Bi$_{2}$Ca$_{2}$PSc$_{2}$ [I4/mmm] by ML-r2SCAN+rVV10 -> volume-normalised absorption cross-section of a small spherical particle in water over 400–700 nm 12 μm²/μm³
CuNSnY [P4/nmm] by ML-r²SCAN -> volume-normalised absorption cross-section of a small spherical particle in water over 400–700 nm 22 μm²/μm³